According to ML-DFT-HSE06, K$_2$Na$_2$Ac$_2$CdPbCl$_{16}$ (Cc) has a predicted band gap of 2.5 eV.
At the ML-DFT-HSE06 level, Pu2SeSO2 (P4/nmm) shows a predicted band gap of 0.1 eV.
At the ML-DFT-HSE06 level, BaTiP$_2$Ir (P$\bar{3}$m1) shows a predicted band gap of 0.0 eV.
According to ML-DFT-HSE06, ScPaN$_2$Se (I4mm) has a predicted band gap of 2.1 eV.
According to ML-DFT-HSE06, Ta$_2$SbB$_3$O$_{12}$ (P1) has a predicted band gap of 4.8 eV.
At the ML-DFT-HSE06 level, MgCa$_2$F$_6$ (C2) shows a predicted band gap of 9.2 eV.
According to ML-DFT-HSE06, Cr2O4F (C2/c) has a predicted band gap of 2.7 eV.
At the ML-DFT-HSE06 level, ordered Cs$_2$Sr$_{0.5}$Ca$_{0.5}$CdI$_6$ (Fm$\bar{3}$m) shows a predicted band gap of 2.6 eV.